Estimates, from a fitted model

Columns: ML-estimated band gap [electron volts]; ML-estimated enthalpy of formation from the elements [eV atom⁻¹]; ML-estimated average volume per atom [Å³ per atom]
In$_{0.74}$Ga$_{0.26}$P | 1.66 -0.39 24
RbSnBS$_{4}$ [Pnnm] | 2.74 -0.8 25
KDySiTe$_{4}$ | 1.50 -1.0 34
Ba$_{2}$Mo$_{6}$S$_{11}$ | 0.64 -1.2 20
CuSbPbSe1.83S1.17 | 0.99 -0.35 24
AuSeBr0.96Cl0.04 | 1.67 -0.13 27
Ga$_{2}$Ag$_{2}$SO$_{3}$ | 2.36 -1.2 15.1
Sr$_{0.9}$Eu$_{0.1}$V$_{6}$O$_{11}$ | 0.35 -2.7 10.4